All results below come from a machine-learned surrogate that estimates what the named method would give; none is a calculation or measurement. Some random noise has been added.

Entry for TaSi2(11-21) (C40 structure) coated with CuZn(110), with nitrogen at 13.0 atoms per nm² at the boundary (remark: not checked against measurements): estimated r²SCAN film-substrate work of separation (including relaxation, with the impurity remaining on the surface where it is more stable) = 0.90 J m-2.
For Au(111) in contact with Ta-terminated Ta2N(0001) (ε-Fe2N structure) across an interface containing 4.1 hydrogen atoms per square nanometre (remark: not checked against measurements), we find the estimated r²SCAN interfacial work of separation to be 3.07 J m-2.
[estimated r2SCAN+rVV10] The film-substrate work of separation (including relaxation, with the impurity remaining on the surface where it is more stable) for an overlayer of Pt(001) on SrMoO4(112) (scheelite structure) with an amount of nitrogen equivalent to 0.69 ML at the buried interface (remark: this method failed a lab check: a work of adhesion's change between two substrates) is 0.56 J m-2.
According to estimated r²SCAN, the relaxed work of separation (impurity left on the energetically preferred surface) for Ta(110) deposited over sulfur at a dose of 2.8e14 cm^-2 on Al2O3(11-20) (corundum structure) (remark: not checked against measurements) equals 0.72 J m-2.
The work of adhesion (energy per area to part the interface into relaxed surfaces, leaving the impurity where the energy is lower) obtained with estimated r²SCAN for Ru(0001) in contact with SiO2(101) (α-cristobalite structure) across an interface containing 1.3e15 atoms/cm² of chlorine (remark: not checked against measurements) is about 0.1 J m-2.
Using estimated r2SCAN+rVV10, we find that the relaxed work of separation (cost per unit area of detaching the film, with the impurity on the more favourable face) for an overlayer of RuAl(110) on LaAlO3(10-14) (rhombohedral perovskite structure) with boron at 2/3 monolayer coverage at the buried interface (remark: this method failed a lab check: a work of adhesion's change between two substrates) is 2.0 J m-2.
In this work, the relaxed adhesion energy (work per area to split the interface, minimized over which surface keeps the impurity) for Sb(0001) on B-terminated ZrB2(0001) (aluminium diboride structure) with 1/4 ML of nitrogen where the two meet (remark: this method has passed no lab check, and failed one on pairs that react) at the estimated r2SCAN+rVV10 level is 1.32 J m-2.
With exchange and correlation described by estimated r2SCAN+rVV10, the interfacial work of separation (both surfaces relaxed, impurity retained by the one that binds it more strongly) for an interface holding 3.2 atoms of sulfur per square nanometre between Sb(0001) and Sr-terminated SrMoO3(001) (cubic perovskite structure) (remark: this method has passed no lab check, and failed one on pairs that react) is about 0.6 J m-2.
For a system consisting of LaOBr(001) (matlockite structure) covered first with 2.3e14 atoms/cm² of hydrogen and then with Cd(0001) (remark: not checked against measurements), the estimated r²SCAN relaxed interfacial work of separation is about 0.2 J m-2.
[estimated r²SCAN] The relaxed separation work (lower of the values for leaving the impurity on the film or on the substrate) for the Sn(100)/Nb-terminated Nb2AlC(0001) (211 MAX structure) stack with 0.50 ML of silicon between the layers (remark: not checked against measurements) is 1.79 J m-2.
According to estimated r²SCAN, the relaxed work of separation (cost per unit area of detaching the film, with the impurity on the more favourable face) for a layer of TiN(001) on a substrate of Ti-terminated TiB2(0001) (aluminium diboride structure) with oxygen impurities at 4.2e14 cm⁻² sandwiched between them (remark: not checked against measurements) equals about 1.2 J m-2.
For a system consisting of W(110)/Ni2Si(210) (Co2Si structure) with 13.7 atoms of boron per square nanometre between film and substrate (remark: this method has passed no lab check, and failed one on pairs that react), the estimated r2SCAN+rVV10 interfacial work of separation is 3.90 J m-2.
